Estimated by a model fitted to DFT

## HfZrO4 (Pc), Re_Hf-Ti_Hf pair, an ordered alloy
ML-HSE06 results
remark: shallow levels aren't counted
ε(-4/-5) measured down from the conduction band edge: 0.14 eV

## α-quartz SiO2, P on the Si sublattice with Si substituting for O as its nearest neighbour
surrogate HSE06 results
remark: shallow levels aren't counted
-1/-3 transition level relative to the CBM (downward): 0.3 eV

## Si2N2O (Cmc21), C on N's site next to interstitial Na
ML-estimated HSE06 results
remark: shallow levels aren't counted
+1/0 level below the conduction band minimum: 5.01 eV

## wurtzite GaN, Ag on Ga's site next to a vacancy of N
ML-predicted HSE06 results
remark: shallow levels aren't counted
distance of the +1/0 level below the conduction band: 1.97 eV

## beta-Si3N4, Ag_Si-La_Si complex
estimated HSE06 results
remark: shallow levels aren't counted
CBM-referenced depth of ε(0/-1): 4.76 eV

## polar orthorhombic HfO2, W on the Hf site paired with Y in place of one Hf atom
surrogate HSE06 results
remark: shallow levels aren't counted
E_C − ε(-2/-4): 0.81 eV

## rutile SnO2 (P42/mnm), N on O's site next to interstitial H
ML-HSE06 results
remark: shallow levels aren't counted
transition level below conduction band (+1/0): 1.81 eV

## zircon-type HfSiO4, complex of a Re atom occupying a Hf site and Sr in place of one Hf atom
surrogate HSE06 results
remark: shallow levels aren't counted
charge transition level (+3/+1) below the conduction band minimum: 7.16 eV

## tetragonal SnO, O vacancy beside S at an O site
surrogate HSE06 results
remark: shallow levels aren't counted
E_C − ε(+2/0): 0.29 eV

## wurtzite AlN (P63mc), nearest-neighbor pair of P in place of one Al atom and Fe on the Al site
ML-HSE06 results
remark: shallow levels aren't counted
energy of the +2/+1 transition below the conduction band bottom: 3.5 eV

## beta-SiC, Mo_C-Li_i complex
ML-predicted HSE06 results
remark: shallow levels aren't counted
charge transition level (+2/+1) below the conduction band minimum: 0.88 eV

## hexagonal La2O3, C on O's site next to Mg on La's site
ML-predicted HSE06 results
remark: shallow levels aren't counted
transition level below conduction band (-1/-2): 1.78 eV

## tetragonal SrTiO3 (I4/mcm), Ta_Sr substitutional defect directly beside Mg substituting for Ti
surrogate HSE06 results
remark: shallow levels aren't counted
charge transition level (0/-1) below the conduction band minimum: 0.18 eV

## sphalerite ZnSe, C_Se-V_Se complex
ML-predicted HSE06 results
remark: shallow levels aren't counted
0/-2 transition level relative to the CBM (downward): 0.43 eV

## zircon (ZrSiO4), nearest-neighbour pair of a vacant O site and the I_O substitutional defect
ML-HSE06 results
remark: shallow levels aren't counted
depth of the -1/-2 level below the CBM: 0.28 eV

## sapphire (Al2O3), nearest-neighbour configuration of interstitial Cu and the P-on-O substitution
ML-predicted HSE06 results
remark: shallow levels aren't counted
transition level below conduction band (+3/+2): 6.41 eV

## silicon, silver replacing a silicon atom next to a phosphorus atom occupying a silicon site
ML-estimated HSE06 results
remark: shallow levels aren't counted
transition level below conduction band (0/-1): 0.29 eV

## bixbyite Sc2O3, P_Sc-Sr_Sc complex
ML-predicted HSE06 results
remark: shallow levels aren't counted
transition level below conduction band (+1/-1): 1.57 eV

## cubic Y2O3, single Mo atom replacing Y and a single Ca atom replacing Y on neighbouring sites
ML-predicted HSE06 results
remark: shallow levels aren't counted
+2/+1 transition level relative to the CBM (downward): 3.59 eV

## beta-Ga2O3, nearest-neighbour pair of the Li interstitial and the Ta_Ga substitutional defect
estimated HSE06 results
remark: shallow levels aren't counted
distance of the +3/+2 level below the conduction band: 1.21 eV

## B4 ZnO, Zn on O's site next to interstitial Zn
ML-estimated HSE06 results
remark: shallow levels aren't counted
charge transition level (+4/+2) below the conduction band minimum: 1.63 eV

## bulk 2H-MoS2, 1NN complex of the Re-on-Mo substitution with F occupying one S site
ML-estimated HSE06 results
remark: shallow levels aren't counted
transition level below conduction band (+1/0): 0.91 eV

## GaSb-I, Ga_Sb-Ni_Ga complex
surrogate HSE06 results
remark: shallow levels aren't counted
-1/-2 thermodynamic level below the CBM: 0.29 eV

## wurtzite BeO, As at a site normally held by O and an empty O lattice site on neighbouring sites
estimated HSE06 results
remark: shallow levels aren't counted
transition level below conduction band (+1/-1): 4.54 eV